Estimates from a network trained on simulations (not simulated directly):

Task: estimate the ML-HSE06 result for Cr₄Lu₂O₁₅ (space group P2₁/c).
Answer: electronic dipole polarizability 32 Å³ per formula unit

Q: What does ML-r²SCAN give for CsO₁₀RbSTe₂ (space group P2₁/c)?
A: The electronic dipole polarizability is 24 Å³ per formula unit.

Q: What does ML-r2SCAN and r2SCAN+rVV10 give for Al₃InSe₄ (space group P6₃mc)?
A: The electronic dipole polarizability is 30 Å³ per formula unit.

Task: estimate the ML-HSE06 result for Au₆S₈WZr (space group F4̄3m).
Answer: electronic dipole polarizability 63 Å³ per formula unit

Task: estimate the ML-r²SCAN result for InO₄Pa (space group P2₁/c).
Answer: electronic dipole polarizability 11 Å³ per formula unit

Q: What does ML-r2SCAN and r2SCAN+rVV10 give for C₂Cs₂O₆Sr (space group P3̄)?
A: The electronic dipole polarizability is 15 Å³ per formula unit.

Q: What does ML-HSE06 give for La₂O₉Y₄ (space group P31m)?
A: The electronic dipole polarizability is 27 Å³ per formula unit.

Q: What does ML-r2SCAN and r2SCAN+rVV10 give for Sc₂Se₄Sn (space group Fd3̄m)?
A: The electronic dipole polarizability is 35 Å³ per formula unit.

Q: What does ML-r²SCAN give for Ca₂ErO₆Sc (space group R3)?
A: The electronic dipole polarizability is 16 Å³ per formula unit.

Task: estimate the ML-HSE06 result for YVSbO6 (space group Cc).
Answer: electronic dipole polarizability 13 Å³ per formula unit

Task: estimate the ML-HSE06 result for Cl₁₈Ge₇RbScTe₄ (space group C2/m).
Answer: electronic dipole polarizability 85 Å³ per formula unit

Q: What does ML-r²SCAN give for La4N2O3 (space group Pnnm)?
A: The electronic dipole polarizability is 24 Å³ per formula unit.

Task: estimate the ML-HSE06 result for SrZn(CO3)F2 (space group P63/m).
Answer: electronic dipole polarizability 8 Å³ per formula unit

Task: estimate the ML-HSE06 result for Rb₂HPO₄·2H₂O (space group P2₁/c).
Answer: electronic dipole polarizability 13 Å³ per formula unit

Task: estimate the ML-HSE06 result for Cs31Ti8O31 (space group P1).
Answer: electronic dipole polarizability 85 Å³ per formula unit

Q: What does ML-r²SCAN give for Ag₃SbSe₄ (space group Pmn2₁)?
A: The electronic dipole polarizability is 39 Å³ per formula unit.

Q: What does ML-HSE06 give for SrIF (space group P21)?
A: The electronic dipole polarizability is 8 Å³ per formula unit.

Q: What does ML-PBEsol+U give for O₂₀Se₂Te₃Zn₅ (space group Pban)?
A: The electronic dipole polarizability is 43 Å³ per formula unit.

Q: What does ML-HSE06 give for Al₂Ca₃Mn₃O₁₄Sr₂ (space group Fm3̄)?
A: The electronic dipole polarizability is 35 Å³ per formula unit.

Q: What does ML-r²SCAN give for Ca₃Ga₂O₁₂Si₃ (space group Ia3̄d)?
A: The electronic dipole polarizability is 22 Å³ per formula unit.

Q: What does ML-r2SCAN and HSE06 give for Ba₂Ca₃Cu₄Mg₃O₁₂ (space group Pc)?
A: The electronic dipole polarizability is 34 Å³ per formula unit.

Q: What does ML-r²SCAN give for Cs3In2GaSb12 (space group P2)?
A: The electronic dipole polarizability is 85 Å³ per formula unit.

Task: estimate the ML-r2SCAN+U and HSE06 result for MgMnO3 (space group Pmma).
Answer: electronic dipole polarizability 6.6 Å³ per formula unit

Task: estimate the ML-r2SCAN+U and HSE06 result for O₆Sc₃Ta (space group R3̄).
Answer: electronic dipole polarizability 17 Å³ per formula unit

Q: What does ML-r2SCAN and r2SCAN+rVV10 give for I₆Rb₃Tb (space group P4₂/m)?
A: The electronic dipole polarizability is 46 Å³ per formula unit.

Q: What does ML-HSE06 give for Cl₉K₂MnTl₂U (space group C2/m)?
A: The electronic dipole polarizability is 43 Å³ per formula unit.

Task: estimate the ML-r2SCAN and r2SCAN+rVV10 result for Rb2GeCl6 (space group Fm-3m).
Answer: electronic dipole polarizability 22 Å³ per formula unit

Task: estimate the ML-HSE06 result for O₉Ta₃Y (space group P2₁/m).
Answer: electronic dipole polarizability 20 Å³ per formula unit

Q: What does ML-HSE06 give for I₁₂In₂LaTl₄Y (space group P31c)?
A: The electronic dipole polarizability is 85 Å³ per formula unit.

Task: estimate the ML-HSE06 result for Ag₂BaCaP₂ (space group P3̄m1).
Answer: electronic dipole polarizability 25 Å³ per formula unit

Task: estimate the ML-r²SCAN result for AgGePPtSe3 (space group R-3).
Answer: electronic dipole polarizability 31 Å³ per formula unit